formula	space group	case	functional	result
AsP7S16	P2/c	-	ML-r2SCAN and r2SCAN+rVV10	static permittivity 8.0
Ba2SrSiO5	P-3m1	(10-12)-oriented surface, from the bulk band edges	ML-hybrid DFT (HSE06)	ionization energy 4.37 eV
monoclinic ScTaO4(010) grown on cubic Si(100), lattice match 3	-	-	ML-r2SCAN+rVV10 with HSE06 band edges	valence offset (film less substrate) -4.27 eV
Sr2TlGa11O19	Cm	-	ML-hybrid DFT (HSE06)	electronic permittivity 3.33